tetragonal MgAg₂SiSe₄(102) surface [I-42m], from the bulk band edges by ML-r2SCAN+rVV10 → ionization potential 5.77 eV
AuRhF2 [R-3m], (01-12) surface, from the bulk band edges by ML-r²SCAN → ionization potential 5.64 eV
orthorhombic Zr₅Ce₃O₁₆(101) surface [C222], from the bulk band edges by ML-r²SCAN → ionization potential 6.83 eV
Yb2(C2O4)(AgVO3)2·4H2O [P-1], (100) surface, from the bulk band edges by ML-r²SCAN → ionization potential 5.91 eV
monoclinic ScVSr₂O₆(100) surface [C2/m], from the bulk band edges by ML-r2SCAN+U → ionization potential 6.33 eV
rhombohedral NbCs₄SbS₃(11-20) surface [R3m], from the bulk band edges by ML-HSE06 → ionization potential 2.73 eV
tetragonal MoSc₂O₆(100) surface [P4₂/mnm], from the bulk band edges by ML-r²SCAN → ionization potential 7.79 eV
tetragonal Ta₃LuO₉(121) surface [P4₂/m], from the bulk band edges by ML-HSE06 → ionization potential 8.58 eV